{"compound": "KTa0.25Sb0.75O3/CaHfO3, pseudomorphic on PrScO3(001)", "method": "an ML model of a dielectric-dependent hybrid+SOC", "remark": "this method failed a lab check", "hole barrier from the first layer into the second [eV]": -0.11}
{"compound": "K15Na5Pu6U4O45", "space_group": "Pmc21", "method": "ML-r2SCAN", "bulk modulus [GPa]": 60}